| Formula | Symmetry | Functional | Electron-phonon resistivity at 300 K [uOhm cm] |
|---|---|---|---|
| CdAg2 | P63/mmc | ML-r2SCAN | 6 |
| GaCr4C2As | P-6m2 | ML-r2SCAN | 54 |
| NbSc4P5 | I4/mmm | ML-r2SCAN | 32 |
| SrBaSi10 | P4/mmm | ML-PBEsol+SOC | 26 |
| Fe5Mn5Ge6 | Amm2 | ML-PBEsol | 71 |
| Sn2Sr | P-3m1 | ML-r2SCAN | 49 |
| Zn2PdY | Cmcm | ML-r2SCAN | 28 |
| CuPt9CsSiP2 | Amm2 | ML-r2SCAN | 35 |